Q: What does ML-r²SCAN give for a (001)-oriented surface of Tc-Fe-Ga compound Tc2FeGa3 (P4/mmm)?
A: The meta-GGA (r2SCAN) adsorption energy for *H is -0.51 eV.

Task: estimate the ML-r²SCAN result for amorphous C39B42Si19 at 2.527 g/cm³ (remark: a learned potential made the glass).
Answer: dielectric constant κ (static) 13.7